{"formula": "MgTiO3", "sg": "Pbcm, no. 57", "xc": "ML-DFT-r2SCAN", "predicted smallest valence-to-conduction band separation at the same k-point [eV]": 3.43}
{"formula": "TiP2O6", "sg": "Fdd2, no. 43", "xc": "ML-r2SCAN+rVV10", "predicted smallest valence-to-conduction band separation at the same k-point [eV]": 2.14}